Estimated by a model fitted to DFT

Task: estimate the ML-predicted DFT-HSE06 result for a complex of an interstitial Be atom and an In self-interstitial (Beᵢ–Inᵢ) in InGaZnO₄ (P2/m) (an ordered alloy) (remark: shallow levels aren't counted).
Answer: (+5/+3) level relative to the valence band maximum 1.91 eV

Q: What does ML-DFT-HSE06 give for a complex of an interstitial Cu atom and an interstitial H atom (Cuᵢ–Hᵢ) in rutile GeO₂ (remark: shallow levels aren't counted)?
A: The (+2/+1) level relative to the valence band maximum is 3.27 eV.

Task: estimate the ML-DFT-HSE06 result for a complex of a Zn-on-La substitution and an interstitial Fe atom (Zn_La–Feᵢ) in A-La₂O₃ (remark: shallow levels aren't counted).
Answer: (+2/+1) level relative to the valence band maximum 1.84 eV

Q: What does ML-DFT-HSE06 give for a complex of a Nb-on-Zr substitution and a P-on-O substitution (Nb_Zr–P_O) in monoclinic ZrO₂ (P2₁/c) (remark: shallow levels aren't counted)?
A: The (-1/-2) level relative to the valence band maximum is 4.68 eV.